All values below are estimates from a machine-learned model of what the named method would give, not calculations or measurements. Some random noise has been added.

In the estimated r2SCAN description of Ta(110) on MoSi-ended A15-type Mo3Si(001) with S at an areal density of 4.2 nm^-2 trapped beneath the film (remark: not checked against measurements), the interfacial work of separation (both surfaces relaxed, impurity retained by the one that binds it more strongly) is about 1.99 J/m2.
The film-substrate work of separation (including relaxation, with the impurity remaining on the surface where it is more stable) obtained with estimated r2SCAN+rVV10 for a layer of NiAl(110) on a substrate of CoSi2(110) (fluorite structure) with 9.2 atoms/nm² of Cl sandwiched between them (remark: this method has passed no lab check, and failed one on pairs that react) is 0.3 J/m².
Based on estimated r2SCAN+rVV10, the impurity-modified work of separation for Nb(110) on S-ended Ti2SC(0001) (211 MAX structure) with an amount of Mg equivalent to 2/3 ML trapped beneath the film (remark: this method has passed no lab check, and failed one on pairs that react) is estimated at 2.69 J/m2.
The estimated r2SCAN prediction for the work of separation (relaxed separated slabs minus the joined interface, per unit area, with the impurity on its preferred side) of NiAl(110) on Si-ended 312 MAX-type Ti3SiC2(0001) with 10.1 P atoms per square nanometre between them (remark: not checked against measurements) is about 0.89 J/m2.
Modelling Sb(0001) bonded to Ta-ended Ta2N(0001) (ε-Fe2N structure) with 9.0e14 N atoms per square centimetre in between (remark: this method has passed no lab check, and failed one on pairs that react) with estimated r2SCAN+rVV10, one finds that the separation energy per unit area (after relaxation, impurity kept on the side that minimizes the energy) is 0.3 J/m2.
The value we adopt for the estimated r2SCAN work of separation after relaxation of the Zn(0001)/Ti-ended Ti2AlC(0001) (211 MAX structure) interface with 3/4 ML of S (remark: not checked against measurements) is about 0.49 J/m2.
